Surrogate-model predictions for possibly hypothetical materials (not simulated directly).

When TlBeCl3 (C2/m) is calculated with ML-HSE06, the predicted band gap is 5.29 eV.

We ran ML-r2SCAN on Pt3In on aluminum nitride (10-10) and found that its interface energy is 1.95 J/m².

We ran ML-r2SCAN on neutral V_O in Cu4YSrBaO8 (Amm2) (O-rich conditions) and found that its defect formation energy is 1.76 eV.

We ran ML-r²SCAN+rVV10 on ordered SrTe0.8S0.2 (P2_12_12) (remark: without LO-TO splitting) and found that its top optical phonon is 205 cm⁻¹.

We ran ML-r2SCAN on Tb3NbNiB12Os13 (110) (C2/m) and found that its surface energy is 2.56 J/m².

We ran ML-r²SCAN+rVV10 with HSE06 band edges on interstitial Li in LaGaGeS4 (P21) (in the growth that favours it most) (remark: further charges may be stable) and found that its formation energy with Fermi level in mid gap is 0.45 eV.

We ran ML-r2SCAN on Zn2YCa (213) (Fm-3m) and found that its work function is 3.09 eV.

When MnLa3S6 (Cmc2_1) is calculated with ML-r2SCAN, the predicted band gap is 0.05 eV.

When the (130) surface of La3Rh3In (Cmcm) is calculated with an ML model of the study of adsorption in HSE06+D4 (starting from r²SCAN's structures), the adsorption energy of H by HSE06+D4 is -0.83 eV.

When a film of Pm-3m YAg(100) on P4_32_12 silica(101), fit 2 is calculated with ML-r²SCAN+rVV10 with HSE06 band edges (remark: this method failed a lab check), the electron barrier is 2.05 eV.

We ran ML-r²SCAN+rVV10 with HSE06 band edges on 1L titanium trisulfide contacted by molybdenum(100) (remark: this method failed a lab check) and found that its electron barrier is -0.03 eV.

We ran ML-r²SCAN+rVV10 on monolayer MoSSe (S side down) on Ta2Se and found that its unrelaxed work of separation is 0.37 J/m².

We ran ML-r2SCAN on PaB12F12 (Cc) and found that its energy of formation is -2.05 eV per atom.

When 1L platinum disulfide contacted by hafnium nitride (100) is calculated with ML-r²SCAN+rVV10 with HSE06 band edges (remark: this method failed a lab check), the electron barrier is 1.04 eV.

We ran ML-r²SCAN+rVV10 with HSE06 band edges on Te_i in ordered Mg0.5Hg0.5Te (Pmc2_1) (optimal growth conditions for forming the defect) (remark: further charges may be stable) and found that its formation energy with Fermi level in mid gap is 1.38 eV.

When AlBeAgTe3 (P2_1) is calculated with ML-r²SCAN+rVV10, the predicted band gap is 2.01 eV.

We ran ML-HSE06 on Al2C3N6 (R-3c) and found that its predicted band gap is 4.09 eV.

When monolayer GeSe on Mo(110) is calculated with ML-r²SCAN+rVV10, the unrelaxed work of separation is 4.15 J/m².

When P6_3/mmc tungsten disulfide (0001)/P6_3mc gallium nitride (10-10) is calculated with ML-r²SCAN+rVV10 with HSE06 band edges, the valence offset (film less substrate) is 0.91 eV.

We ran ML-r²SCAN with hybrid band edges on 1L tungsten diselenide covered by a-Zr0.8Ta0.2O2.1 (remark: a learned potential made the glass; this method failed a lab check) and found that its electron barrier is 0.85 eV.

We ran ML-r²SCAN+U on Cu2PtF8 (P-1) (remark: without LO-TO splitting) and found that its top optical phonon is 620 cm⁻¹.

We ran ML-r²SCAN+rVV10 on YCuSn2P2PbS9 (P4_2/nnm) and found that its mean electron mass is 0.77 electron masses.

We ran ML-r2SCAN on Fe6Ti2N (100) (I4/mmm) and found that its surface energy is 2.24 J/m².

When Hf5Ga3 on ZnO(0001) is calculated with ML-r²SCAN with HSE06 band edges (remark: this method failed a lab check), the electron barrier is -0.67 eV.